Surrogate-model predictions

ML-r2SCAN+rVV10 gives the (201) surface of LaBi2O4Cl (P1) an ionization potential of 5.63 eV.

ML-r2SCAN gives Ba₂Si₂N₃P(001) surface (C2) an ionization potential of 2.08 eV.

ML-r2SCAN predicts that Pr₃Si₂Se₈Br(201̄) surface (C2/c) (remark: 4f levels left out) has an ionization potential of 6.15 eV.

ML-r2SCAN+rVV10 gives TeSeO₄(001) surface (P2₁) an ionization potential of 7.39 eV.